* triclinic C25H32F6GdO2PMo [P1]: ML-r²SCAN+rVV10 shifted to the HSE06 gap Abbe number 26.3